Learned estimates of DFT results for known or invented materials

We ran ML-DFT-r2SCAN on amorphous SiO2/HfO2 with an oxide layer of 75% Ge and 25% V (remark: a learned potential made the glass; this method failed a lab check; the HfO2 is largely crystalline) and found that its ΔVt is -0.131 V.